Properties predicted by machine learning for materials that may not exist

Task: estimate the ML-HSE06+SOC result for the junction between In0.25Al0.75As0.1875P0.8125 and Cd0.0625Mg0.9375S0.5Te0.5, strained to InP (001) (remark: this method failed a lab check).
Answer: Ec(second layer) - Ec(first layer) 0.6 eV

Task: estimate the ML-r2SCAN with hybrid band edges result for a-Si0.6As0.4O2.2/GaN (remark: a learned potential made the glass; this method failed a lab check).
Answer: conduction-band offset ΔEc (insulator relative to the semiconductor) 2.6 eV

Task: estimate the ML-r2SCAN+rVV10 with HSE06 band edges result for a C self-interstitial in C in No. 64 (in the growth that favours it most) (remark: further charges may be stable).
Answer: ΔHf (EF = E_VBM + Eg/2) 6.0 eV

Task: estimate the ML-r2SCAN+rVV10 result for a-Hf0.39Ti0.3Na0.19P0.12Ox (remark: a learned potential made the glass).
Answer: formation energy per atom (E_form) -3.3 eV/atom